A fitted model's guesses (not first-principles results)

## trigonal Zr₂GeMo₆O₂₄ (space group P3̄m1)
ML-G0W0 with spin-orbit coupling results
estimated E_gap: 5.2 eV

## Rb2Cs2HgP2 (space group R-3m)
ML-DFT-HSE06 results
estimated E_gap: 1.4 eV

## monoclinic Rb₃In₂P₃ (space group P2₁/m)
ML-DFT-HSE06 results
estimated E_gap: 1.7 eV

## CrI2Cl (space group C2/m)
ML-DFT-HSE06 results
estimated E_gap: 1.8 eV